At the ML-r²SCAN level, the As–Ir antisite pair in SrIr2As2 (space group I4/mmm) (charge: 0) shows an energy cost of swapping two nearby atoms of 2.50 eV.